We used a machine-learned model to estimate what the named method would give for every value below; these are not calculations or measurements. Some random noise has been added.

For reference, the ML-r2SCAN segregation energy for As occupying one Si site where Ti₂Pd meets silicon(110) (remark: an idealized interface) is about -1.30 eV.
The segregation energy (final minus initial energy as the dopant leaves the semiconductor interior for the best interface site) that ML-r2SCAN assigns to F at an interstitial site located at the SiGe(100)/amorphous Ti₀.₈Si₀.₂O₂ boundary (remark: an idealized interface; a learned potential made the glass) is -1.6 eV.
The predicted interfacial segregation energy (energy at the preferred interface site, taking the semiconductor interior as zero) for Bi occupying one Ge site at the interface of germanium(100) with an overlayer of calcium monosilicide (remark: an idealized interface), using ML-r2SCAN, is -1.5 eV.
The ML-r2SCAN value of the interfacial segregation energy for one Mn atom in an interstitial position sitting between the V₃Pt film and the silicon(111) surface (remark: an idealized interface) is -1.5 eV.
As for the W interstitial at the buried interface of trimolybdenum silicide-covered germanium(100) (remark: an idealized interface), the segregation energy with ML-r2SCAN comes out at -3.1 eV.
For the dinickel germanide/germanium(110) heterointerface hosting an extra F atom between lattice sites (remark: an idealized interface), we find the ML-r2SCAN interfacial dopant segregation energy to be -0.6 eV.
At the ML-r2SCAN level, the best-site segregation energy (interface minus semiconductor interior) for interstitial C at an interface site in the platinum digermanide/germanium(100) stack (remark: an idealized interface) is about -2.55 eV.
Going by ML-r2SCAN, the segregation energy (dopant energy at the best interface site minus that inside the semiconductor) for the B interstitial at the silicon(111) face beneath a layer of vanadium digermanide (remark: an idealized interface) should be -3.77 eV.
